Predictions of a model fitted to DFT for real and hypothetical materials (not simulated directly)

ML-r²SCAN+rVV10 run on Sb(0001)–NbB(111) (CrB type) interface (remark: this method failed a lab check) finished: W_sep = 1.45 J m-2
ML-r²SCAN+rVV10 run on AgMg(110) on Na2O(111) (antifluorite structure) (remark: this method failed a lab check) finished: W_sep = 0.41 J m-2
ML-r²SCAN+rVV10 run on RuAl(110)–OsB2(110) (ruthenium diboride type) interface (remark: this method failed a lab check) finished: W_sep = 4.29 J m-2
ML-r²SCAN+rVV10 run on In(101)–IrO2(110) (rutile type) interface (remark: this method failed a lab check) finished: W_sep = 2.40 J m-2
ML-r²SCAN+rVV10 run on CuAu(101)–YAlO3(001) (orthorhombic perovskite type) interface (remark: this method failed a lab check) finished: W_sep = 1.11 J m-2
ML-r²SCAN+rVV10 run on Pt(111)–Li3PO4(110) (lithiophosphate type) interface (remark: this method failed a lab check) finished: W_sep = 0.65 J m-2
ML-r²SCAN+rVV10 run on Pt(111)–LaAlO3(10−10) (rhombohedral perovskite type) interface (remark: this method failed a lab check) finished: W_sep = 1.13 J m-2
ML-r²SCAN+rVV10 run on Nb(110)–W2C(111) (ζ-Fe2N type) interface (remark: this method failed a lab check) finished: W_sep = 4.40 J m-2